# Properties predicted by machine learning for materials that may not exist

We ran ML-HSE06 with spin–orbit coupling on the junction between ZnSe and Ga₀.₄₃₇₅In₀.₅₆₂₅P (substrate: GaSb(001)) (remark: this method failed a lab check) and found that its electron barrier from the first layer into the second is -0.1 eV.

When the junction between Al₀.₅₆₂₅Ga₀.₄₃₇₅As₀.₄₃₇₅Sb₀.₅₆₂₅ and In₀.₅Al₀.₅As₀.₀₆₂₅P₀.₉₃₇₅ (substrate: In₀.₈₇₅Al₀.₁₂₅P(001)) is calculated with ML-HSE06 with spin–orbit coupling (remark: this method failed a lab check), the electron barrier from the first layer into the second is -0.4 eV.

We ran ML-HSE06 with spin–orbit coupling on the junction between Ga₀.₇₅In₀.₂₅N and ZnO (substrate: AlN(0001)) (remark: this method failed a lab check) and found that its electron barrier from the first layer into the second is 0.3 eV.

When the junction between Hg₀.₁₈₇₅Zn₀.₈₁₂₅S₀.₁₂₅Te₀.₈₇₅ and Al₀.₁₈₇₅In₀.₈₁₂₅As (substrate: InP(001)) is calculated with ML-HSE06 with spin–orbit coupling (remark: this method failed a lab check), the electron barrier from the first layer into the second is -0.8 eV.

We ran ML-HSE06 with spin–orbit coupling on the junction between GaSb₀.₂₅As₀.₇₅ and AlAs (substrate: InP(110)) (remark: this method failed a lab check) and found that its electron barrier from the first layer into the second is 0.5 eV.

We ran ML-HSE06 with spin–orbit coupling on AlP/In0.1875Al0.8125As0.3125P0.6875 on GaAs(001) (remark: this method failed a lab check) and found that its electron barrier from the first layer into the second is 0.3 eV.

We ran ML-HSE06 with spin–orbit coupling on Si0.5Ge0.5/Si0.9375Ge0.0625 on InP(001) (remark: this method failed a lab check) and found that its electron barrier from the first layer into the second is -0.3 eV.

When AlAs/In0.25Al0.75As0.5P0.5 on In0.3125Ga0.6875As(001) is calculated with ML-HSE06 with spin–orbit coupling (remark: this method failed a lab check), the electron barrier from the first layer into the second is 0.0 eV.

We ran ML-HSE06 with spin–orbit coupling on the junction between Cd₀.₅₆₂₅Zn₀.₄₃₇₅Se and Cd₀.₆₈₇₅Mg₀.₃₁₂₅S₀.₆₂₅Se₀.₃₇₅ (substrate: InP(001)) (remark: this method failed a lab check) and found that its electron barrier from the first layer into the second is 0.1 eV.

We ran ML-HSE06 with spin–orbit coupling on the junction between Ge₀.₄₆₈₇₅Si₀.₅₃₁₂₅ and GaP₀.₅₆₂₅As₀.₄₃₇₅ (substrate: Si(110)) (remark: this method failed a lab check) and found that its electron barrier from the first layer into the second is 0.4 eV.

We ran ML-HSE06 with spin–orbit coupling on GaP0.1875Sb0.8125/In0.6875Al0.125Ga0.1875As0.1875P0.8125 on GaAs(110) (remark: this method failed a lab check) and found that its electron barrier from the first layer into the second is 0.1 eV.

When the junction between Ge₀.₅₉₃₇₅Si₀.₄₀₆₂₅ and Ga₀.₃₁₂₅Al₀.₆₈₇₅As (substrate: Ge(110)) is calculated with ML-HSE06 with spin–orbit coupling (remark: this method failed a lab check), the electron barrier from the first layer into the second is 0.3 eV.

We ran ML-HSE06 with spin–orbit coupling on the junction between InP and Cd₀.₁₈₇₅Mg₀.₈₁₂₅S₀.₁₂₅Se₀.₈₇₅ (substrate: GaAs₀.₂₅Sb₀.₇₅(001)) (remark: this method failed a lab check) and found that its electron barrier from the first layer into the second is 0.6 eV.

When the junction between Ge₀.₇₈₁₂₅Si₀.₂₁₈₇₅ and Ge₀.₄₆₈₇₅Si₀.₅₃₁₂₅ (substrate: Si₀.₇₈₁₂₅Ge₀.₂₁₈₇₅(001)) is calculated with ML-HSE06 with spin–orbit coupling (remark: this method failed a lab check), the electron barrier from the first layer into the second is -0.1 eV.

We ran ML-HSE06 with spin–orbit coupling on the junction between MgS₀.₁₂₅Se₀.₅₆₂₅Te₀.₃₁₂₅ and InAs (substrate: InAs₀.₂₅P₀.₇₅(001)) (remark: this method failed a lab check) and found that its electron barrier from the first layer into the second is -1.3 eV.

We ran ML-HSE06 with spin–orbit coupling on the junction between In₀.₁₂₅Al₀.₅₆₂₅Ga₀.₃₁₂₅As and Ga₀.₇₅In₀.₂₅N (substrate: GaN(0001)) (remark: this method failed a lab check) and found that its electron barrier from the first layer into the second is -0.8 eV.

We ran ML-HSE06 with spin–orbit coupling on Hg0.375Cd0.625S/Cd0.9375Mg0.0625S0.875Se0.125 on InP(001) (remark: this method failed a lab check) and found that its electron barrier from the first layer into the second is 0.5 eV.

When the junction between AlP₀.₄₃₇₅As₀.₅₆₂₅ and In₀.₃₁₂₅Ga₀.₆₈₇₅As₀.₂₅Sb₀.₇₅ (substrate: Al₀.₅In₀.₅P(110)) is calculated with ML-HSE06 with spin–orbit coupling (remark: this method failed a lab check), the electron barrier from the first layer into the second is -0.2 eV.

We ran ML-HSE06 with spin–orbit coupling on the junction between Al₀.₁₂₅Ga₀.₈₇₅P₀.₆₂₅Sb₀.₃₇₅ and Mg₀.₈₁₂₅Zn₀.₁₈₇₅S (substrate: GaAs(001)) (remark: this method failed a lab check) and found that its electron barrier from the first layer into the second is 0.1 eV.

When the junction between Cd₀.₉₃₇₅Hg₀.₀₆₂₅Te and CdTe (substrate: In₀.₇₅Al₀.₂₅Sb(110)) is calculated with ML-HSE06 with spin–orbit coupling (remark: this method failed a lab check), the electron barrier from the first layer into the second is 0.1 eV.

We ran ML-HSE06 with spin–orbit coupling on the junction between In₀.₃₁₂₅Ga₀.₆₈₇₅As₀.₁₂₅Sb₀.₈₇₅ and In₀.₃₇₅Al₀.₂₅Ga₀.₃₇₅P₀.₇₅Sb₀.₂₅ (substrate: InP(001)) (remark: this method failed a lab check) and found that its electron barrier from the first layer into the second is 0.1 eV.

We ran ML-HSE06 with spin–orbit coupling on the junction between In₀.₃₁₂₅Al₀.₆₈₇₅As₀.₂₅Sb₀.₇₅ and Al₀.₉₃₇₅In₀.₀₆₂₅Sb (substrate: InAs(110)) (remark: this method failed a lab check) and found that its electron barrier from the first layer into the second is 0.0 eV.

When the junction between Ga₀.₆₂₅In₀.₃₇₅As and In₀.₄₃₇₅Al₀.₅₆₂₅As₀.₈₇₅Sb₀.₁₂₅ (substrate: InSb(001)) is calculated with ML-HSE06 with spin–orbit coupling (remark: this method failed a lab check), the electron barrier from the first layer into the second is 0.7 eV.

When the junction between GaP₀.₁₂₅As₀.₈₇₅ and Al₀.₁₈₇₅Ga₀.₈₁₂₅As₀.₁₂₅P₀.₈₇₅ (substrate: GaAs(001)) is calculated with ML-HSE06 with spin–orbit coupling (remark: this method failed a lab check), the electron barrier from the first layer into the second is 0.0 eV.